Surrogate-model predictions

Pm-3m YZn(111) on R-3m Bi3Se4(0001) by ML-estimated r²SCAN+rVV10 → interfacial work of separation 3.27 J/m²
tantalum nitride (11-20) [P-6m2] covered by cubic V3Ge(111) by ML-estimated r²SCAN+rVV10 → interfacial work of separation 4.3 J/m²